Estimates for ideal, clean interfaces

Task: estimate the ML-estimated r2SCAN+rVV10 result for P63/mmc WSe2(0001) on Cccm SrGa2Te4(010).
Answer: work of separation W_sep 0.3 J/m2

Q: What does ML-estimated r2SCAN+rVV10 give for P63/mmc Cr2AlC(0001) on Fm-3m Ir2P(100)?
A: The work of separation W_sep is 6.33 J/m2.

Task: estimate the ML-estimated r2SCAN+rVV10 result for tetragonal AgAlSe2(101)/tetragonal MgSiAs2(101).
Answer: work of separation W_sep 0.97 J/m2

Task: estimate the ML-estimated r2SCAN+rVV10 result for R-3m PtCoO2(0001) on R-3 ZnTiO3(10-14) (remark: this method failed a lab check: work of separation).
Answer: work of separation W_sep 2.61 J/m2